Machine-learning estimates, not calculations

| Formula | Symmetry | Case | Theory | Remark | Result |
|---|---|---|---|---|---|
| wurtzite GaN | P63mc | 1NN complex of the Sr_Ga substitutional defect with one Cu atom in an interstitial position | surrogate HSE06 | shallow levels aren't counted | +1/0 level, VBM-referenced 1.15 eV |
| HfO2 | Pca21 | Ti-on-Hf substitution paired with a single Fe atom replacing Hf at nearest-neighbour distance | surrogate HSE06 | shallow levels aren't counted | transition level above valence band (+1/0) 0.87 eV |
| 4H-SiC | P63mc | nearest-neighbour configuration of Cl on the C sublattice and one Li atom in an interstitial position | ML-estimated HSE06 | - | binding energy (positive if they attract) (between neutral defects) 1.8 eV |
| beta-Ga2O3 | C2/m | F on the O site paired with Mo in place of one Ga atom | surrogate HSE06 | shallow levels aren't counted | thermodynamic charge transition level (+4/+3) from the valence band 0.96 eV |
| bixbyite Sc2O3 | - | nearest-neighbour configuration of Be occupying one Sc site and a single Al atom replacing Sc | ML-estimated HSE06 | shallow levels aren't counted | +2/+1 transition level relative to the CBM (downward) 5.14 eV |
| diamond | - | K_i-Li_i complex | surrogate HSE06 | shallow levels aren't counted | ε(+2/+1) above the valence band maximum 3.02 eV |
| periclase (MgO) | - | empty O lattice site with substitutional Zn on the Mg site as its nearest neighbour | surrogate HSE06 | shallow levels aren't counted | transition level above valence band (+2/+1) 2.65 eV |
| bulk 2H-MoS2 | - | Mn at a Mo site beside La substituting for Mo | ML-HSE06 | - | fixed-charge binding energy (q = -1) 0.19 eV |
| zinc-blende ZnSe | - | Al at a Zn site paired with C replacing a Se atom | estimated HSE06 | - | pair binding energy at total charge -1 1.32 eV |
| β-Si3N4 | - | interstitial K immediately neighbouring Sn at a site normally held by Si | ML-estimated HSE06 | - | energy lowering upon pairing, Sn_Si(-2) + K_i(+1) → Sn_Si–K_i(-1) 1.81 eV |
| wurtzite ZnO | P63mc | complex of a P_Zn substitution and interstitial Co | estimated HSE06 | - | binding energy at E_F = mid-gap -1.22 eV |
| Hf0.5Zr0.5O2 in hafnia's polar orthorhombic form, with Hf and Zr in alternate (001) planes | - | Sb on the Hf site beside a La atom occupying a Zr site | ML-estimated HSE06 | - | association energy for La_Zr(0) + Sb_Hf(+1) → La_Zr–Sb_Hf(+1) 0.2 eV |
| sapphire (Al2O3) | - | Mg substituting for Al in the first coordination shell of the Si_O substitutional defect | ML-predicted HSE06 | shallow levels aren't counted | transition level above valence band (+1/0) 3.55 eV |
| wurtzite AlN | - | single Na interstitial as a nearest neighbour of C at an interstitial site | ML-HSE06 | shallow levels aren't counted | +1/0 charge-state transition energy above the VBM 2.93 eV |
| GaAs | F-43m | F migration by the vacancy mechanism, zinc-blende, on As's site, paired with a vacancy of As, charge -1 | ML-estimated HSE06 | - | migration energy 2.35 eV |
| fluorite CeO2 | - | Hf_Ce-La_Ce complex | ML-predicted HSE06 | shallow levels aren't counted | ε(+1/0) referenced to the valence band edge 0.77 eV |